Machine-learning estimates, not calculations

Formula & Case & Functional & Fermi-level-dependent binding energy at the host's own trapped hole's level [eV] \\
\hline
polar orthorhombic HfO2 & Mn_Hf-Sc_Hf pair & estimated HSE06 & -0.05 \\